{"compound": "CaZrₓHf₁₋ₓO₃ (x = 0.75)/KTaₓNb₁₋ₓO₃ (x = 0.25) heterojunction (substrate: SrTiO₃(001))", "method": "an ML model of a dielectric-dependent hybrid + SOC", "remark": "this method failed a lab check", "barrier height for holes going from CaZr₀.₇₅Hf₀.₂₅O₃ to KTa₀.₂₅Nb₀.₇₅O₃ [eV]": -0.21}